ML-r2SCAN gives Ga and In on each other's sites in InGaSbSe (space group P-3m1) (charge: 0) a ΔE for site exchange of a nearby atom pair of 0.2 eV.
ML-r2SCAN predicts that Sb and Bi on each other's sites in SbBiO4 (space group Pnna) (charge: 0) has a ΔE for site exchange of a nearby atom pair of 2.1 eV.
ML-r2SCAN+rVV10 predicts that paired La-on-Sb and Sb-on-La antisites in LaSb3Te6 (space group R3m) (charge: 0) has a ΔE for site exchange of a nearby atom pair of 0.0 eV.
ML-r2SCAN predicts that paired Pd-on-In and In-on-Pd antisites in InPd2Se3 (space group P-3m1) (charge: 0) has a ΔE for site exchange of a nearby atom pair of 1.7 eV.
ML-r2SCAN predicts that In and Ni on each other's sites in InNi2 (space group Fd-3m) (charge: 0) has a ΔE for site exchange of a nearby atom pair of 1.7 eV.
ML-r2SCAN predicts that B and Cu on each other's sites in CuBO2 (space group R-3m) (charge: 0) has a ΔE for site exchange of a nearby atom pair of 5.3 eV.
ML-r2SCAN gives paired Sn-on-Ca and Ca-on-Sn antisites in CaSn2 (space group Pa-3) (charge: 0) a ΔE for site exchange of a nearby atom pair of 1.3 eV.
ML-r2SCAN predicts that paired N-on-Cu and Cu-on-N antisites in (NH4)2CuBr4·2H2O (space group P42/mnm) (charge: 0) has a ΔE for site exchange of a nearby atom pair of 2.6 eV.
ML-r2SCAN gives paired Ga-on-Al and Al-on-Ga antisites in Al3GaAg2P2O12 (space group P213) (charge: 0) a ΔE for site exchange of a nearby atom pair of 0.1 eV.
ML-r2SCAN gives paired V-on-Mn and Mn-on-V antisites in MnV3 (space group P63/mmc) (charge: 0) a ΔE for site exchange of a nearby atom pair of 0.2 eV.
ML-r2SCAN+U gives paired Mn-on-S and S-on-Mn antisites in MnS2O5 (space group Pbcn) (charge: 0) a ΔE for site exchange of a nearby atom pair of 2.3 eV.
ML-r2SCAN gives paired Ni-on-Si and Si-on-Ni antisites in LaNiSi2 (space group Cmcm) (charge: 0) a ΔE for site exchange of a nearby atom pair of 0.7 eV.
ML-r2SCAN gives paired Sn-on-Ca and Ca-on-Sn antisites in Ca2SnO4 (space group P42/ncm) (charge: 0) a ΔE for site exchange of a nearby atom pair of 2.5 eV.
ML-r2SCAN predicts that paired Mo-on-Ru and Ru-on-Mo antisites in MoRu2WO8 (space group R3) (charge: 0) has a ΔE for site exchange of a nearby atom pair of 0.0 eV.
ML-r2SCAN predicts that paired H-on-S and S-on-H antisites in C6H4CdN2O4S3 (space group P212121) (charge: 0) has a ΔE for site exchange of a nearby atom pair of 1.2 eV.
ML-r2SCAN predicts that paired La-on-C and C-on-La antisites in La6Ga2C (space group P21/c) (charge: 0) has a ΔE for site exchange of a nearby atom pair of 3.7 eV.